# Values estimated by a neural network for possibly hypothetical materials

| Crystal | Functional | Remark | Φ<sub>Bn</sub> [eV] |
|---|---|---|---|
| Im-3m Cr(110) on C2/m Sc<sub>2</sub>Si<sub>2</sub>O<sub>7</sub>(010) | ML-r2SCAN+rVV10 with HSE06 band edges | this method failed a lab check | 1.80 |
| Cmcm ScSi(010) on P4<sub>2</sub>/mnm Bi<sub>2</sub>MgO<sub>6</sub>(100) | ML-r2SCAN+rVV10 with HSE06 band edges | this method failed a lab check | -0.95 |
| I4/mcm Ta2B(101) on R-3m KPrO2(0001) | ML-r2SCAN+rVV10 with HSE06 band edges | this method failed a lab check; 4f levels left out | 3.34 |
| I4/mcm TiSb2(101) on I-42d SiO2(001) | ML-r2SCAN+rVV10 with HSE06 band edges | this method failed a lab check | 3.06 |
| Fm-3m Co2FeGa(100) on Pnnm FeP2(001) | ML-r2SCAN+rVV10 with HSE06 band edges | this method failed a lab check | 0.76 |
| Fm-3m NbN(100) on P-42<sub>1</sub>m BaSe<sub>3</sub>(100) | ML-r2SCAN+rVV10 with HSE06 band edges | this method failed a lab check | 0.78 |
| P6<sub>3</sub>/mmc Ti<sub>3</sub>AlC<sub>2</sub>(0001) on Ima2 Ca<sub>2</sub>Ga<sub>2</sub>O<sub>5</sub>(010) | ML-r2SCAN+rVV10 with HSE06 band edges | this method failed a lab check | 0.29 |
| P42/n Hf3Ge(100) on R-3 MgTiO3(0001) | ML-r2SCAN+rVV10 with HSE06 band edges | this method failed a lab check | 0.55 |
| Fm-3m Ag(111) on P6<sub>3</sub>/m LaBr<sub>3</sub>(10-10) | ML-r2SCAN+rVV10 with HSE06 band edges | this method failed a lab check | 1.06 |
| I4/mcm Ir<sub>3</sub>Si(101) on R-3m Bi<sub>2</sub>GeTe<sub>4</sub>(0001) | ML-r2SCAN+rVV10 with HSE06 band edges | this method failed a lab check | -0.22 |
| Pm-3m ScPt<sub>3</sub>(111) on Pnma SrIn<sub>2</sub>O<sub>4</sub>(100), lattice match 2 | ML-r2SCAN+rVV10 with HSE06 band edges | this method failed a lab check | 0.55 |
| Fm-3m Al(100) on F-43m InSb(110) | ML-r2SCAN+rVV10 with HSE06 band edges | this method failed a lab check | -0.25 |
| Pnma Ni3B(010) on R-3m BaTiF6(11-20) | ML-r2SCAN+rVV10 with HSE06 band edges | this method failed a lab check | 0.55 |
| I4/mmm La2BiO2(101) on Cmc21 Cs2Se3(010) | ML-r2SCAN+rVV10 with HSE06 band edges | this method failed a lab check | 0.27 |
| P-3m1 Co<sub>2</sub>AlSi<sub>2</sub>(0001) on P-3m1 ZrSe<sub>2</sub>(0001) | ML-r2SCAN+rVV10 with HSE06 band edges | this method failed a lab check | 0.14 |
| P4/nmm ZrSiSe(001) on R-3m BaSiF6(10-10) | ML-r2SCAN+rVV10 with HSE06 band edges | this method failed a lab check | 4.32 |
| P-6m2 MoP(0001) on C2/c Y<sub>2</sub>SiO<sub>5</sub>(20-1) | ML-r2SCAN+rVV10 with HSE06 band edges | this method failed a lab check | 2.07 |
| Fm-3m NdSe(100) on I-42m Cu<sub>2</sub>HgGeS<sub>4</sub>(110) | ML-r2SCAN+rVV10 with HSE06 band edges | this method failed a lab check; 4f levels left out | 0.31 |
| Pm-3m ScRh3(100) on Pmc21 AlInP2(010) [wurtzite (10-10)] | ML-r2SCAN+rVV10 with HSE06 band edges | this method failed a lab check | 1.13 |
| Cmcm TiSi<sub>2</sub>(001) on P6<sub>3</sub>mc ZnSe(0001)A [4H polytype] | ML-r2SCAN+rVV10 with HSE06 band edges | this method failed a lab check | 1.03 |
| P6<sub>3</sub>/mmc Ti<sub>2</sub>AlN(10-10) on Pa-3 MgSe<sub>2</sub>(100) | ML-r2SCAN+rVV10 with HSE06 band edges | this method failed a lab check | 1.35 |
| P6<sub>3</sub>/mmc NiAs(10-10) on P6<sub>3</sub>/mmc Na<sub>3</sub>Sb(0001) | ML-r2SCAN+rVV10 with HSE06 band edges | this method failed a lab check | 0.44 |
| Pm-3m ZrRh<sub>3</sub>(110) on Pm-3m BaSnO<sub>3</sub>(100) | ML-r2SCAN+rVV10 with HSE06 band edges | this method failed a lab check | -0.43 |
| Pm-3m Pd<sub>3</sub>Sn(100) on F-43m YNiBi(100) | ML-r2SCAN+rVV10 with HSE06 band edges | this method failed a lab check | 0.22 |